Surrogate-model predictions

1. rhombohedral MoS2(0001) with a hexagonal La(0001) overlayer: ML-estimated r2SCAN+rVV10 (remark: this method failed a lab check: work of separation) W_sep 1.32 J/m^2